Machine-learning estimates for known or invented materials

| compound | theory | result |
|---|---|---|
| R-3c Ga2O3(01-12)/Fm-3m CaF2(110) interface, fit 2 | ML-r2SCAN+rVV10 with HSE06 band edges | valence-band edge of Ga2O3 above that of CaF2 2.24 eV |
| 1T-TaSe2/monolayer PtTe2 contact | ML-r2SCAN+rVV10 | Wad (unrelaxed) 0.31 J m⁻² |